About these data: all values are estimated by a machine-learned model of the named method and are neither calculated nor measured. Some random noise has been added.

Going by estimated r2SCAN, the segregation energy (energy change on moving the dopant from inside the semiconductor to its most stable interface site) for a substitutional C atom at the TaGe2 (CrSi2 type)/Si(001) interface (remark: an idealized interface) should be -0.6 eV.
What does estimated r2SCAN give for the interface segregation energy (lowest-energy interface site minus semiconductor bulk site) of As substituting for Si at the interface of amorphous Ga0.7La0.3O1.5 on Si(001) (remark: an idealized interface; a learned potential made the glass)? -0.7 eV.
Our estimated r2SCAN estimate of the segregation energy for Ta at an interstitial site at the interface of Si(110) with an overlayer of SrGe (remark: an idealized interface) is about -1.58 eV.
Based on estimated r2SCAN, the segregation energy (best interface site versus semiconductor bulk, negative values favour pile-up) for Zn on the Ge sublattice at the interface that Ge(111) forms with ScAs (remark: an idealized interface) is estimated at about -1.14 eV.
Next is the C_i defect at the boundary between Si(001) and a film of CaGe (remark: an idealized interface), where estimated r2SCAN puts the segregation energy (dopant energy at the best interface site minus that inside the semiconductor) at -2.1 eV.
With the estimated r2SCAN functional, the segregation energy per dopant atom for a single Sc interstitial at the TaRh3/Si(110) interface (remark: an idealized interface) works out to -2.6 eV.
The estimated r2SCAN number for the segregation energy per atom (most stable interface position minus a position inside the semiconductor) of Sb at a site normally held by Si in the interfacial region of Mg/SiGe(110) (remark: an idealized interface) is about -0.81 eV.
